Surrogate-model predictions

* corundum (Al2O3), zinc replacing aluminum next to chlorine at an interstitial site: estimated HSE pairing energy (n-type limit, E_F = E_c, energy released on pairing) 0.09 eV
* In2O3 in Ia-3, Cr migration by the interstitial mechanism, bixbyite, charge +4: ML-predicted HSE migration barrier 1.42 eV
* o-HfO2 in Pca2_1, orthorhombic, nitrogen replacing oxygen next to selenium replacing oxygen: ML-HSE pairing energy (E_F = E_v + E_g/2, energy released on pairing) 0.13 eV
* molybdenite (MoS2) in P6_3/mmc, hexagonal, boron replacing molybdenum next to boron replacing molybdenum: ML-HSE pairing energy (neutral pair from neutral constituents, energy released on pairing) 1.03 eV
* wurtzite GaN in P63mc, As on Ga's site next to F on N's site: ML-estimated HSE (remark: shallow levels aren't counted) (4+/2+) defect level above the top of the valence band 0.68 eV
* 4H-SiC in P6_3mc, hexagonal, tin replacing silicon next to the carbon self-interstitial: ML-estimated HSE pairing energy ((Sn_{Si}-C_{i})^- from Sn_{Si}^0 + C_{i}^-, energy released on pairing) 0.02 eV
* titanium nitride in Fm-3m, #225, vacancy-assisted diffusion of substitutional Au on N sites, rock-salt: ML-predicted r²SCAN migration barrier 3.6 eV
* zinc-blende CdTe in F-43m, Ti on Cd's site next to Zn on Cd's site: surrogate HSE pairing energy ((Ti_{Cd}-Zn_{Cd})^+ from Ti_{Cd}^+ + Zn_{Cd}^0, energy released on pairing) 0.04 eV